| formula | symmetry | functional | electron effective mass [m_0] |
|---|---|---|---|
| rhombohedral ordered ZnTe$_{0.2}$S$_{0.8}$ | R3m | ML-r2SCAN+rVV10 | 0.203 |
| triclinic RbNpH$_{2}$Br$_{8}$ | P$\bar{1}$ | ML-r2SCAN+rVV10 | 14.3 |
| monoclinic Cs$_{4}$K$_{2}$AcScCl$_{12}$ | C2/c | ML-r2SCAN+rVV10 | 15.9 |
| trigonal TlZrCuCl$_{6}$ | P312 | ML-r2SCAN+U+rVV10 | 3.3 |